Crystal; Space group; Case; Theory; Remark; Result
cubic ruthenium aluminide (100)/hexagonal aluminum nitride (11-20); -; -; ML-r2SCAN+rVV10 with HSE06 band edges; this method failed a lab check; electron barrier 3.11 eV
YSc0.75In0.25O3/SrHfO3 on SrTiO3(001); -; -; an ML model of a dielectric-dependent hybrid + SOC; this method failed a lab check; hole barrier from the first layer into the second 0.47 eV
Sc2Pt on SiGe(110); -; -; ML-r2SCAN with HSE06 band edges; this method failed a lab check; electron barrier 0.49 eV
BaIn2PdTe4; P2/m, #10; -; ML-r2SCAN+rVV10; -; formation energy -0.74 eV/atom
hexagonal vanadium aluminum carbide (0001)/tetragonal manganese(II) fluoride (100); -; -; ML-r2SCAN+rVV10 with HSE06 band edges; this method failed a lab check; electron barrier 2.31 eV
InxGa1−xP (x = 0.8125)/InxGa1−xAs (x = 0.125) heterostructure, pseudomorphic on GaAs(110); -; -; ML-HSE06 + SOC; this method failed a lab check; hole barrier from the first layer into the second -0.38 eV
Be4NiO5; Pca2_1, #29; -; ML-r2SCAN+U; without LO-TO splitting; highest zone-center phonon 905 cm-1
(01-12)-oriented BaPt9Cu26 surface; R3, #146; -; an ML model of the study of adsorption in HSE06+D4 (starting from r2SCAN's structures); -; adsorption energy of HCOO by HSE06+D4 -2.31 eV
Pb2CeFeS6; R3; -; ML-HSE; -; predicted band gap 0.70 eV
(0001)-oriented RhTe2 surface; P-3m1, #164; -; ML-r²SCAN; -; surface energy 0.26 J/m2
CsMg4B3N6; Immm, #71; -; ML-r²SCAN; without LO-TO splitting; highest zone-center phonon 1844 cm-1
a-Ni54Al17Ti25B4; -; -; ML-r²SCAN; "a learned potential made the glass; the modulus is about 15% above a fully relaxed glass's"; Young's modulus 129 GPa
CaGeO2(O2); P21/c; -; ML-r2SCAN and r2SCAN+rVV10; -; electronic permittivity 3.13
amorphous Sb19As8In8Se65; -; -; ML-r²SCAN; a learned potential made the glass; static dielectric constant 21.4
Pd impurity in W at T = 500 K; -; -; ML-r²SCAN; -; free energy of segregation to grain boundaries -1.52 eV
KH2PO4; P4_122, #91; T/K = 300; ML-r²SCAN; -; isotopically pure lattice thermal conductivity 1.21 W/(m K)
Ti3Cu/a-Al2O3 interface; -; -; ML-r²SCAN; a learned potential made the glass; unrelaxed work of separation 3.44 J/m²
1:2 ordered perovskite Ba3CoTa2O9; -; -; ML-HSE; -; predicted band gap 3.81 eV
TiAl(101) on In2O3(11−20) (corundum structure); -; -; ML-r2SCAN+rVV10 with HSE06 band edges; -; electron barrier -0.74 eV
amorphous Se42As24Zr34; -; -; ML-r2SCAN+rVV10; a learned potential made the glass; formation energy -1.03 eV/atom
ordered CaLaHf0.5Zr0.5B5; R-3m, #166; -; ML-r²SCAN; -; shear modulus 89 GPa
(10-11)-oriented Li3Ir2In3 surface; R3m, #160; -; ML-RPBE; -; adsorption energy of H by RPBE -0.52 eV
Bi2CdSe4; R-3m, #166; -; ML-HSE; -; static dielectric constant 48.9
Cu3VTe2Se2; Cmm2, #35; T/K = 300; ML-r²SCAN; -; isotopically pure lattice thermal conductivity 6.5 W/(m K)
Ni3PtSn4; Pm, #6; -; ML-r²SCAN; -; shear modulus 52 GPa
K18NpBi2Te9S6; P21; -; ML-HSE; -; predicted band gap 1.20 eV
non-crystalline 79.3SiO2–14.9Sc2O3–5.7TiO2 (mol%); -; -; an ML model of a learned potential; -; density 2.52 g/cm³
Fr14Na7BeTl7F44; Fm-3m, #225; T/K = 300; ML-r²SCAN; -; isotopically pure lattice thermal conductivity 0.65 W/(m K)
europium in contact with aluminum nitride (000-1); -; -; ML-r2SCAN with HSE06 band edges; this method failed a lab check; electron barrier 2.74 eV
non-crystalline 23.9La2O3–42.3TiO2–16.9Al2O3–16.9SiO2 (mol%); -; -; ML-r2SCAN+rVV10; a learned potential made the glass; density 4.54 g/cm³
Mg2Cu2Si; C2/c, #15; -; ML-r²SCAN; -; plasma frequency 4.55 eV
lanthanum aluminate/CaHfxTi1−xO3 (x = 0.25) heterostructure, pseudomorphic on YScO3(001); -; -; an ML model of a dielectric-dependent hybrid + SOC; this method failed a lab check; electron barrier from the first layer into the second -1.46 eV